Machine-learning estimates for materials that may not exist.

Calculations on the (001) surface of VO(SbO4) (Pnma) with ML-r2SCAN+rVV10 yield an ionization potential of 8.48 eV.
Calculations on a (101)-oriented triclinic CaCsO8Ru2 surface (P-1) with ML-DFT (r2SCAN) yield an ionization potential of 5.26 eV.
With ML-DFT (r2SCAN), we obtain for a (0001)-oriented rhombohedral Ca3Dy2S6 surface (R-3m) (remark: 4f levels left out) an ionization potential of 7.04 eV.
With ML-DFT (r2SCAN), we obtain for a (001)-oriented monoclinic ordered RbIn0.5Al0.5Se1.5S0.5 surface (C2/c) an ionization potential of 5.05 eV.
Calculations on a (110)-oriented surface of orthorhombic tin ditelluride (SnTe2) (Ibam) with ML-DFT (r2SCAN) yield an ionization potential of 5.48 eV.
With ML-r2SCAN+rVV10, we obtain for the (001) surface of BaZrS3 (Pnma) an ionization potential of 6.13 eV.
With ML-DFT (r2SCAN), we obtain for a (201)-oriented orthorhombic Cl2Cs4O surface (Cmmm) an ionization potential of 2.30 eV.
With ML-DFT (r2SCAN), we obtain for a (11-22)-oriented hexagonal Al6BaCa2Li3N9 surface (P6_3/mmc) an ionization potential of 2.99 eV.
Calculations on a (11-26)-oriented rhombohedral AlBe2F8Rb surface (R-3m) with ML-r2SCAN+rVV10 yield an ionization potential of 9.09 eV.
Calculations on a (01-15)-oriented surface of rhombohedral calcium metatantalate (CaTa2O6) (R32) with ML-DFT (r2SCAN) yield an ionization potential of 7.07 eV.
With ML-DFT (r2SCAN), we obtain for a (1-12)-oriented triclinic AlDyGaGdO6 surface (P-1) (remark: 4f levels left out) an ionization potential of 6.51 eV.
Calculations on a (100)-oriented tetragonal BaCuRbSnTe4 surface (I-4) with ML-DFT (r2SCAN) yield an ionization potential of 4.90 eV.
With ML-r2SCAN+rVV10, we obtain for the (100) surface of Zn7Si7Ag18Te29Se (Amm2) an ionization potential of 5.10 eV.
Calculations on a (100)-oriented monoclinic AlISe surface (P2_1/c) with ML-r2SCAN+rVV10 yield an ionization potential of 6.55 eV.
Calculations on a (100)-oriented monoclinic C18H16Co4S2 surface (P2_1/c) with ML-r2SCAN+rVV10 yield an ionization potential of 3.90 eV.
Calculations on a (210)-oriented orthorhombic Ba2In2Se5 surface (Pbca) with ML-DFT (r2SCAN) yield an ionization potential of 5.15 eV.
Calculations on the (20-1) surface of La2S3 (C2/m) with ML-DFT (r2SCAN) yield an ionization potential of 6.24 eV.
Calculations on a (10-14)-oriented surface of rhombohedral lanthanum borate (LaBO3) (R-3c) with ML-r2SCAN+rVV10 yield an ionization potential of 5.86 eV.
With ML-DFT (r2SCAN), we obtain for the (20-1) surface of Ni2TaN3 (C2/c) an ionization potential of 4.96 eV.
Calculations on a (110)-oriented orthorhombic BaMgS3Zn surface (Pmn2_1) with ML-DFT (r2SCAN) yield an ionization potential of 5.34 eV.
With ML-DFT (r2SCAN), we obtain for a (331)-oriented surface of cubic gallium arsenide (GaAs) (F-43m) an ionization potential of 5.07 eV.
Calculations on a (010)-oriented orthorhombic NbO6SbTi surface (Pna2_1) with ML-DFT (r2SCAN) yield an ionization potential of 7.03 eV.
Calculations on the (110) surface of RbLiPbO3 (Cmc21) with ML-r2SCAN+rVV10 yield an ionization potential of 4.45 eV.
With ML-DFT (r2SCAN), we obtain for a (11-20)-oriented rhombohedral AsBeGaTe surface (R3m) an ionization potential of 5.29 eV.